Surrogate-model predictions

{"formula": "α-Th (100) on cubic PtAl (111)", "xc": "ML-r2SCAN+rVV10", "work of separation [J m-2]": 4.03}